Calculated results with some random noise added

{"formula": "wurtzite GaN", "case": "Fe-on-Ga substitution directly beside Cd on the Ga sublattice", "xc": "approximate HSE06", "complex binding energy with E_F at the conduction band's bottom [eV]": -0.45}
{"formula": "silicon", "case": "single Pt atom replacing Si immediately neighbouring a single H interstitial", "xc": "approximate HSE06", "neutral binding energy [eV]": 1.69}
{"formula": "InGaZnO4", "sg": "P2/m", "case": "interstitial O atom adjacent to the Al_Zn substitutional defect, an ordered alloy", "xc": "approximate HSE06", "energy gain upon Al_Zn(+1) + O_i(-2) → Al_Zn–O_i(-1) [eV]": 1.96}
{"formula": "wurtzite ZnO", "sg": "P63mc", "case": "nearest-neighbor pair of a S_O substitution and a N atom occupying an O site", "xc": "approximate HSE06", "remark": "N_O–S_O can rearrange into a lower defect", "binding energy with the Fermi level at mid-gap [eV]": 0.36}
{"formula": "zinc-blende CdTe", "sg": "F-43m", "case": "Ag occupying one Cd site and the As_Te substitutional defect side by side", "xc": "approximate HSE06", "fixed-charge binding energy for Ag_Cd(-1) + As_Te(-1) → Ag_Cd–As_Te(-2) [eV]": -0.4}
{"formula": "2H-AlN", "case": "nearest-neighbor pair of Zr at an Al site and S in place of one N atom", "xc": "approximate HSE06", "binding energy (positive if they attract) (S_N(+1) + Zr_Al(0) → S_N–Zr_Al(+1)) [eV]": 0.58}
{"formula": "theta-Al2O3", "case": "interstitial H with a vacancy on the Al sublattice as its nearest neighbour", "xc": "approximate HSE06", "remark": "v_Al(-3) may not be converged", "binding energy (positive if they attract) (v_Al(-3) + H_i(+1) → v_Al–H_i(-2)) [eV]": 2.96}
{"formula": "diamond-cubic Ge", "sg": "Fd-3m", "case": "As substituting for Ge next to C substituting for Ge", "xc": "approximate HSE06", "binding energy in the neutral charge state [eV]": -0.32}